Machine-learning estimates.

Formula	Space group	Method	Result
orthorhombic Sc2MnSi	Cmcm	ML-r2SCAN meta-GGA	ΘD 452 K
Sc4RuRh3	I4/mmm	ML-r2SCAN meta-GGA	elastic modulus c33 251 GPa
hexagonal ordered SrNiAs0.5P0.5	P-6m2	ML-r2SCAN meta-GGA	interband imaginary permittivity ε″ at 1.5 eV 9.7
monoclinic B5H5CuIN3O	C2/c	ML-r2SCAN+rVV10	cohesive energy per atom with spin-orbit coupling (SOC) 4.89 eV per atom